Surrogate-model predictions

1. P63/mmc AuSn(0001) on R-3m Sr2NBr(10-14): estimated r2SCAN+rVV10 (remark: this method failed a lab check: work of separation) work of separation 1.2 J/m²
2. I41/amd Mg2NF(101) on Immm Sr2PdO3(001): estimated r2SCAN+rVV10 work of separation 0.8 J/m²
3. Sc2C (0001) (P-3m1)/InI (010) (Cmcm): estimated r2SCAN+rVV10 (remark: this method failed a lab check: work of separation) work of separation 1.7 J/m²